Within ML-r2SCAN shifted to the HSE06 gap, Hg2ClO (#58) is found to have a reciprocal dispersive power of 10.2.
Within ML-r2SCAN, Ca2Zr3S4O4 (#162) (absolute temperature 300 K) is found to have a Λ_median of heat-carrying phonons of 30.3 nm.